## Ni4Ti3Si4 (space group #71)
ML-r2SCAN results
shear modulus: 115 GPa

## ZrHfSi2 (space group #38), (100) surface plane
ML-r2SCAN results
work function: 3.46 eV

## Sb4Fe3O10 (space group #64)
ML-r2SCAN+U results
hole mass: 13.0 m_e

## Cu2Cd2CaGeS6 (space group #107)
ML-GW (G0W0@HSE06) results
estimated band gap: 1.83 eV

## Ti2YDyO7 (space group #1)
ML-r2SCAN+rVV10 results
shear modulus: 87 GPa

## I dissolved in Ir at 600 K
ML-r2SCAN results
free energy of segregation to grain boundaries: -1.80 eV

## Al3TlS6 (space group #12)
ML-r2SCAN+U results
mean electron mass: 0.51 m_e

## Pd2ThLi3 (space group #12), (100) surface plane
ML-r2SCAN results
work function: 2.97 eV

## Ge–Te–Se glass (32 at.% Ge, 11 at.% Te and 57 at.% Se)
ML-r2SCAN+rVV10 results
remark: a learned potential made the glass
density: 4.37 g/cm³

## CoMn8 (space group #156)
ML-r2SCAN results
shear modulus: 52 GPa

## Ni57CoP13 (space group #139)
ML-r2SCAN results
plasma frequency: 2.34 eV

## a-SiO2/a-HfO2 interface with TlO_x interlayer (Tl dose 10.9×10¹⁴ cm⁻²)
ML-r2SCAN results
remark: a learned potential made the glass; this method failed a lab check; the HfO2 is largely crystalline
threshold shift: -1.157 V